Estimates, from a fitted model

# ML-estimated band gap [electron-volts]; ML-estimated formation energy [eV/atom]; ML-estimated θ_D [K]; ML-estimated thermal conductivity [W/(m K)]
GeS0.4Se0.6 | 1.3 -0.32 236 1.39
InAs$_{0.9}$Bi$_{0.1}$ | 0.22 -0.25 230 5.9
Sr0.8Ca0.2O | 5.6 -3.11 446 4.81
CdSb$_4$S$_8$ | 1.7 -0.33 210 0.97
K$_{0.8}$Rb$_{0.2}$F (Fm$\bar{3}$m) | 10.2 -2.93 303 2.66
Al0.17In0.83Sb (F-43m) | 0.50 -0.17 214 4.73
PrRbTeSe | 2.4 -1.79 189 1.51
Zn$_3$K$_2$O$_4$ | 3.4 -1.72 371 3.95
SrMgCaP$_2$ | 2.0 -1.22 370 2.46
In$_2$S$_{0.04}$O$_{2.96}$ (Ia$\bar{3}$) | 3.2 -1.91 415 10.1
BaCoO3.6S0.4Si | 3.0 -2.65 390 2.07
BaCs$_2$Se$_2$ | 3.6 -1.71 135 0.81
AsRuO | 1.4 -0.88 503 13.9
AgAs$_{0.2}$Tl$_{0.8}$S$_2$ | 1.5 -0.19 169 0.457
CuGdMgSe$_3$ | 1.9 -1.43 241 1.10
Ce$_{0.76}$La$_{0.24}$O$_{1.9}$ | 3.2 -3.80 437 6.5
MoMgBe$_2$O$_6$ | 3.5 -2.63 597 5.4
Na3NbBrO4 | 4.5 -2.34 321 1.50
TbAgSe3.8S0.2 | 1.3 -0.96 208 0.69
TlK$_2$SbS$_3$ | 2.3 -0.86 160 0.65
YDyBr$_3$Cl$_3$ | 5.2 -2.40 158 1.06
Cs4HgSe3.88S0.12HO0.5 | 1.8 -0.97 114 0.337
V$_{1.97}$Yb$_{0.03}$O$_5$ | 2.2 -2.33 437 3.51
AgLaSeO | 2.3 -2.19 253 1.76